Estimated by a model fitted to DFT

| Formula | Method | Remark | Work of separation W_sep [J/m²] |
|---|---|---|---|
| P63/mmc Ta2AlC(0001) on I4/mcm Zr2Ni(211) | ML-r2SCAN+rVV10 | - | 4.6 |
| film of cubic MgAg(100) on tetragonal MgF2(100) | ML-r2SCAN+rVV10 | this method failed a lab check: work of separation | 0.55 |
| film of cubic MgAg(111) on cubic CaS(100) | ML-r2SCAN+rVV10 | this method failed a lab check: work of separation | 0.84 |
| film of cubic Laves phase MgCu2(110) on 3C-Ag(111) | ML-r2SCAN+rVV10 | - | 2.28 |
| Co(0001)–Al-ended 211 MAX-type Nb2AlC(0001) interface | ML-r2SCAN+rVV10 | this method has passed no lab check, and failed one on pairs that react | 3.96 |
| film of cubic Laves phase YRh2(100) on pyrochlore Bi2Ir2O7(100) | ML-r2SCAN+rVV10 | - | 4.34 |
| film of trigonal Ti6O(0001) on orthorhombic SrCO3(001) | ML-r2SCAN+rVV10 | this method failed a lab check: work of separation | 1.31 |
| F-43m GaN(110) on I4/mmm Ca4Sb2O(001) | ML-r2SCAN+rVV10 | - | 1.65 |
| film of M'-type GdTaO4(010) on trigonal Pr2O2S(0001) | ML-r2SCAN+rVV10 | - | 1.29 |
| film of tetragonal Ba2HfS4(001) on cubic SiC2N4(100) | ML-r2SCAN+rVV10 | - | 0.53 |
| film of cubic MgAg(110) on rhombohedral Bi(01-12) | ML-r2SCAN+rVV10 | - | 1.21 |
| film of hexagonal Re(0001) on orthorhombic SrCaSi(001) | ML-r2SCAN+rVV10 | this method failed a lab check: work of separation | 2.43 |
| film of B1 HoS(100) on hexagonal Re(10-11) | ML-r2SCAN+rVV10 | - | 2.51 |
| Fm-3m Cu(100) on Pm-3m KHgF3(100) | ML-r2SCAN+rVV10 | this method failed a lab check: work of separation | 2.35 |
| film of hexagonal Hf3Al3C5(0001) on tetragonal SnO2(101) | ML-r2SCAN+rVV10 | this method failed a lab check: work of separation | 4.39 |
| film of half-Heusler TmNiSb(100) on monoclinic SrBi2O4(100) | ML-r2SCAN+rVV10 | - | 1 |
| film of body-centered tetragonal Pa(110) on cubic PtAl(110) | ML-r2SCAN+rVV10 | - | 4.27 |
| I4/mmm Gd2BiO2(103) on Fm-3m TaC(100) | ML-r2SCAN+rVV10 | - | 1.48 |
| film of hexagonal Cr2AlC(10-10) on cubic CdS(110) | ML-r2SCAN+rVV10 | this method failed a lab check: work of separation | 0.97 |
| R32 Ni3Se2(11-20) on P63/mmc MnSb(10-10) | ML-r2SCAN+rVV10 | - | 2.28 |
| film of cubic Cu3Au(110) on orthorhombic Rh2O3(100) | ML-r2SCAN+rVV10 | this method failed a lab check: work of separation | 2.26 |
| film of γ-Mg2GeO4(110) on orthorhombic Ag2SiO3(001) | ML-r2SCAN+rVV10 | - | 1.33 |
| film of CsCl-type ErMg(110) on tetragonal Cr5B3(101) | ML-r2SCAN+rVV10 | - | 3.85 |
| P63/mcm Hf5Al3N(10-10) on Pm-3m FeCo(110) | ML-r2SCAN+rVV10 | - | 4.33 |
| film of trigonal IrGe4(0001) on cubic GaN(100) | ML-r2SCAN+rVV10 | this method failed a lab check: work of separation | 3.21 |
| film of A15 Nb3Te(110) on 3C-Ag(111) | ML-r2SCAN+rVV10 | - | 2.96 |
| film of trigonal Ta2C(01-11) on hexagonal MoP(10-10) | ML-r2SCAN+rVV10 | - | 3.38 |
| Mo(110) on B-ended MgB2(10−14) (aluminium diboride structure) | ML-r2SCAN+rVV10 | this method has passed no lab check, and failed one on pairs that react | 3.44 |
| Pm-3m MgPd(100) on I4/mmm Y2BiO2(101) | ML-r2SCAN+rVV10 | - | 1.64 |
| film of body-centered cubic Na(100) on tetragonal TiH2(101) | ML-r2SCAN+rVV10 | - | 0.71 |
| P63/mmc WS2(0001) on Pnma SrIn2O4(001) | ML-r2SCAN+rVV10 | - | 0.47 |
| film of body-centered cubic Na(100) on monoclinic Nb2Se(001) | ML-r2SCAN+rVV10 | - | 0.62 |